Estimates, from a fitted model

# ML-estimated thermal conductivity [W/(cm K)]
In$_5$Pr$_3$O$_{12}$ = 0.051
MgGe$_3$Se$_4$ = 0.0116
Y$_{3.7}$Er$_{0.3}$GeO$_4$ = 0.0192
Zr$_{0.9}$Ti$_{0.1}$CoSb = 0.119
Co$_{1.3}$Al$_{1.7}$O$_4$ = 0.080
Mn$_{0.24}$YCo$_{3.76}$O$_{12}$ = 0.0415
NiRb$_2$Cl$_4$ = 0.0103
Sn$_3$Cd$_8$Ge = 0.226
Ag$_2$GeTeSe$_2$ = 0.00282
BeNa$_4$SbAs = 0.0195